These calculated values have been blurred a little, so none is exact

{"formula": "rutile TiO2", "case": "niobium substitutional on titanium adjacent to an aluminum substitutional on titanium (Nb(Ti)–Al(Ti))", "xc": "approximate DFT-HSE06", "remark": "sensitive to the host's soft mode", "binding energy (positive if they attract) (Al_Ti(-1) + Nb_Ti(0) → Al_Ti–Nb_Ti(-1)) [eV]": -0.18}
{"formula": "HfO2", "sg": "Pca21", "case": "vacancy on the oxygen sublattice adjacent to a carbon substitutional on oxygen (V(O)–C(O))", "xc": "approximate DFT-HSE06", "remark": "the host may rearrange around C_O–v_O(+8); C_O–v_O(+8) may not be converged; the host may rearrange around C_O(+6); C_O(+6) may not be converged", "binding energy (positive if they attract) (C_O(+6) + v_O(+2) → C_O–v_O(+8)) [eV]": -2.49}
{"formula": "4H-SiC", "sg": "P63mc", "case": "C on Si's site next to Cl on C's site", "xc": "approximate DFT-HSE06", "remark": "C_Si–Cl_C can rearrange into a lower defect", "binding energy (positive if they attract) (C_Si(0) + Cl_C(+1) → C_Si–Cl_C(+1)) [eV]": 2.7}
{"formula": "HfZrO4", "sg": "Pc", "case": "Ga on Hf's site next to Y on Hf's site, an ordered alloy", "xc": "approximate DFT-HSE06", "remark": "some electrons of Ga_Hf–Y_Hf(-4) may be the host's own; the host may rearrange around Ga_Hf–Y_Hf(-4); some electrons of Ga_Hf(-3) may be the host's own; the host may rearrange around Ga_Hf(-3)", "binding energy (positive if they attract) (Ga_Hf(-3) + Y_Hf(-1) → Ga_Hf–Y_Hf(-4)) [eV]": -0.72}
{"formula": "bixbyite In2O3", "case": "hafnium substitutional on indium adjacent to a gallium substitutional on indium (Hf(In)–Ga(In))", "xc": "approximate DFT-HSE06", "binding energy (positive if they attract) (Fermi level at the conduction band's bottom) [eV]": -0.06}
{"formula": "diamond cubic Si", "case": "silicon interstitial adjacent to a substitutional platinum dopant (Si(i)–Pt(Si))", "xc": "approximate DFT-HSE06", "remark": "Pt_Si–Si_i(+1) has rearranged away from the named sites", "binding energy (positive if they attract) (Pt_Si(0) + Si_i(+1) → Pt_Si–Si_i(+1)) [eV]": 2.74}
{"formula": "hexagonal La2O3", "sg": "P-3m1", "case": "nitrogen substitutional on oxygen adjacent to an aluminum substitutional on lanthanum (N(O)–Al(La))", "xc": "approximate DFT-HSE06", "remark": "Al_La–N_O(+5) may not be converged; the host may rearrange around N_O(+5); N_O(+5) may not be converged", "binding energy (positive if they attract) (Al_La(0) + N_O(+5) → Al_La–N_O(+5)) [eV]": 1.56}
{"formula": "alpha-Al2O3", "sg": "R-3c", "case": "Si on Al's site next to interstitial O", "xc": "approximate DFT-HSE06", "binding energy (positive if they attract) (Si_Al(+1) + O_i(+1) → Si_Al–O_i(+2)) [eV]": -0.07}
{"formula": "monoclinic ZrO2", "sg": "P21/c", "case": "yttrium substitutional on zirconium adjacent to a magnesium substitutional on zirconium (Y(Zr)–Mg(Zr))", "xc": "approximate DFT-HSE06", "remark": "the host may rearrange around Mg_Zr–Y_Zr(+1); the host may rearrange around Mg_Zr(+1)", "binding energy (positive if they attract) (Mg_Zr(+1) + Y_Zr(0) → Mg_Zr–Y_Zr(+1)) [eV]": 0.69}
{"formula": "cubic Sc2O3", "case": "vacancy on the scandium sublattice adjacent to a zirconium substitutional on scandium (V(Sc)–Zr(Sc))", "xc": "approximate DFT-HSE06", "binding energy (positive if they attract) (Zr_Sc(+1) + v_Sc(-3) → Zr_Sc–v_Sc(-2)) [eV]": 1.17}
{"formula": "cubic diamond (C)", "case": "carbon interstitial adjacent to a substitutional silicon dopant (C(i)–Si(C))", "xc": "approximate DFT-HSE06", "binding energy (positive if they attract) (Si_C(0) + C_i(-2) → Si_C–C_i(-2)) [eV]": 3.18}
{"formula": "β-Si3N4", "sg": "P63/m", "case": "magnesium substitutional on silicon adjacent to a magnesium substitutional on silicon (Mg(Si)–Mg(Si))", "xc": "approximate DFT-HSE06", "remark": "Mg_Si–Mg_Si(-4) may not be converged", "binding energy (positive if they attract) (Mg_Si(-2) + Mg_Si(-2) → Mg_Si–Mg_Si(-4)) [eV]": -2.22}
{"formula": "hexagonal GeO2", "case": "phosphorus substitutional on germanium adjacent to a nitrogen substitutional on oxygen (P(Ge)–N(O))", "xc": "approximate DFT-HSE06", "binding energy (positive if they attract) (N_O(0) + P_Ge(+1) → N_O–P_Ge(+1)) [eV]": -0.08}